Estimates, from a fitted model

Columns: ML-estimated high-frequency dielectric constant; ML-estimated volume per atom [Å³]; ML-estimated total thermal conductivity [W/(cm K)]; ML-estimated band gap [eV]
Cr1 Cs2 I5: 4.2 43.7 0.00478 1.36
C₁.₅Hf₁.₅N₄: 4.9 13.17 0.065 3.29
Ba2 O8 Ru3: 7.3 14.18 0.0266 0.28
I1 N1 Te1: 7.5 29.4 0.0224 1.74
Cr₀.₂Mn₀.₈S: 7.5 19.03 0.0229 1.90
Ge₃N₃.₇₆C₀.₂₄ [P6₃/m]: 4.6 12.62 0.240 3.21
Zn₀.₁Cd₀.₉As₂: 11 25.1 0.0172 0.98
Hf₀.₈₁Y₀.₁₉O₁.₉: 4.3 11.97 0.0214 5.44